# Surrogate-model predictions

According to ML-r2SCAN, an isolated Ni solute atom in bcc Mo has an enthalpy of dissolution of the solute from its elemental form of 0.87 eV.
At the ML-r²SCAN with HSE06 band edges level, a film of LaRh3 on BP (001) (remark: this method failed a lab check) shows a φBn of 1.23 eV.
At the ML-DD-RSH-CAM level, an In-on-Ca antisite (In(Ca)) in In2Ca3P4 (#15) (remark: further charges may be stable) shows a (1+/0) level relative to the valence band maximum of 0.84 eV.
At the ML-r2SCAN level, the (101) RhZnY surface (#62) shows a work function φ of 3.22 eV.
At the ML-r2SCAN level, a Zr3Cu gate electrode on ZrO2 (remark: a learned potential made the glass; this method failed a lab check) shows an effective metal work function of 3.73 eV.
According to ML-r²SCAN+rVV10, amorphous indium zirconium tungsten oxide (Zr/(In+Zr+W) = 0.15, W/(In+Zr+W) = 0.14) (remark: a learned potential made the glass) has an elastic modulus (E) of 99 GPa.
At the ML-r2SCAN level, NdSF (P4/nmm) shows a shear modulus G of 55 GPa.
According to ML-r2SCAN, a film of W5Si3 on 4H-SiC (0001) has an interface energy E_int of 2.24 J/m^2.
At the ML-r²SCAN+rVV10 level, amorphous strontium lead silicon oxide (Pb/(Sr+Pb+Si) = 0.3, Si/(Sr+Pb+Si) = 0.19) (remark: a learned potential made the glass) shows a density ρ of 5.64 g/cm³.
At the ML-r²SCAN with HSE06 band edges level, interstitial O (O(i)) in Y2O6 (#167) (in the growth that favours it most) (remark: further charges may be stable) shows a formation energy (EF = Eg/2) of 0.69 eV.
According to ML-r²SCAN, quasi-harmonic to first order, Pb3Al2La2 (#12) has a mean linear thermal expansion coefficient at 300 K from r2SCAN of 15.1 ×10⁻⁶ K⁻¹.
At the ML-r2SCAN level, Pt2Zn (Cmcm) shows an estimated Eg of 0.00 eV.
At the ML model of a dielectric-dependent hybrid+SOC level, the junction between NaSbO3 and LaGa0.5In0.5O3 grown on LSAT(001) (remark: this method failed a lab check) shows a conduction band discontinuity ΔEc (positive if higher in the second layer) of 2.77 eV.
At the ML-r²SCAN+rVV10 level, cubic SrTiO3 (110) covered by cubic SrF2 (110), fit 2 (remark: this method failed a lab check) shows a work of separation (WoS) of 0.82 J/m^2.
At the ML-HSE06, on the structure from r²SCAN+rVV10 level, InSbS (#12) shows a HSE06 electronic dielectric constant of 8.1.
At the ML-HSE06 level, the (111) MgTlCl3 surface (#62) (from the bulk band edges) shows an ionization energy of 7.17 eV.